Estimates for ideal, clean interfaces

Calculations on Cs<sub>2</sub>GeF<sub>6</sub>(111) deposited on Ca<sub>2</sub>Pt<sub>3</sub>O<sub>8</sub>(0001) with ML-r²SCAN+rVV10 yield a work of separation of 0.9 J/m².

With ML-r²SCAN+rVV10, we obtain for Pd<sub>2</sub>Ge(11-21) deposited on NbAu<sub>2</sub>(10-10) a work of separation of 3.8 J/m².

With ML-r²SCAN+rVV10, we obtain for Cu<sub>3</sub>Sn(001) deposited on BaPdS<sub>2</sub>(110) (remark: this method failed a lab check: work of separation) a work of separation of 0.9 J/m².

Calculations on Fm-3m Fe3Al(110) on Fm-3m Co2MnSi(110) with ML-r²SCAN+rVV10 yield a work of separation of 5.2 J/m².

With ML-r²SCAN+rVV10, we obtain for VNi<sub>3</sub>(101) deposited on BeO(11-20) (remark: this method failed a lab check: work of separation) a work of separation of 1.8 J/m².

With ML-r²SCAN+rVV10, we obtain for PbBr<sub>2</sub>(001) deposited on trigonal La<sub>2</sub>O<sub>3</sub>(01-11) a work of separation of 0.5 J/m².

Calculations on Ta<sub>2</sub>Ni(211) deposited on YSi(010) with ML-r²SCAN+rVV10 yield a work of separation of 3.1 J/m².

With ML-r²SCAN+rVV10, we obtain for Ni<sub>3</sub>Si(110) deposited on TiAl(110) a work of separation of 4.4 J/m².

Calculations on YMg(110) deposited on Ti<sub>2</sub>GaN(0001) with ML-r²SCAN+rVV10 yield a work of separation of 3.1 J/m².

Calculations on MnAs(10-11) deposited on Ca<sub>3</sub>GeO(121) with ML-r²SCAN+rVV10 (remark: this method failed a lab check: work of separation) yield a work of separation of 1.5 J/m².

Calculations on an Ag(001)/Li<sub>2</sub>SiO<sub>3</sub>(100) stack with ML-r²SCAN+rVV10 (remark: this method failed a lab check: a work of adhesion's change between two substrates) yield a work of separation of 0.4 J/m².

Calculations on Fe<sub>3</sub>Al(110) deposited on TlBr(110) with ML-r²SCAN+rVV10 (remark: this method failed a lab check: work of separation) yield a work of separation of 0.9 J/m².

Calculations on Fm-3m LaTe(100) on Fm-3m MgS(100) with ML-r²SCAN+rVV10 (remark: this method failed a lab check: work of separation) yield a work of separation of 0.6 J/m².

Calculations on P-6m2 MoP(10-11) on I4/mcm CuAl2(110) with ML-r²SCAN+rVV10 yield a work of separation of 3.3 J/m².

Calculations on Cu<sub>3</sub>Al(100) deposited on Ti<sub>2</sub>AlC(0001) with ML-r²SCAN+rVV10 yield a work of separation of 4.1 J/m².

With ML-r²SCAN+rVV10, we obtain for Fm-3m NbN(100) on I-42d CdGeAs2(101) (remark: this method failed a lab check: work of separation) a work of separation of 0.7 J/m².

Calculations on RbAlF<sub>4</sub>(001) deposited on CsAuCl<sub>3</sub>(001) with ML-r²SCAN+rVV10 yield a work of separation of 0.2 J/m².

Calculations on Ti<sub>3</sub>Al(10-10) deposited on Ga(100) with ML-r²SCAN+rVV10 yield a work of separation of 3 J/m².

With ML-r²SCAN+rVV10, we obtain for Nb(111) deposited on PaAs(100) a work of separation of 2.9 J/m².

With ML-r²SCAN+rVV10, we obtain for Hf<sub>2</sub>S(10-12) deposited on TiB(001) a work of separation of 3.7 J/m².

Calculations on Cmcm ScGe(010) on I41/a SrZnF4(001) with ML-r²SCAN+rVV10 (remark: this method failed a lab check: work of separation) yield a work of separation of 1.2 J/m².

Calculations on Hf<sub>3</sub>Ge(110) deposited on La<sub>2</sub>Si<sub>2</sub>O<sub>7</sub>(011) with ML-r²SCAN+rVV10 (remark: this method failed a lab check: work of separation) yield a work of separation of 1.8 J/m².

Calculations on Mo<sub>2</sub>GaC(10-10) deposited on CuSe<sub>2</sub>(101) with ML-r²SCAN+rVV10 yield a work of separation of 1.3 J/m².

With ML-r²SCAN+rVV10, we obtain for Im-3m Ta(110) on Cmc21 Bi2SiO5(110) (remark: this method failed a lab check: work of separation) a work of separation of 2.7 J/m².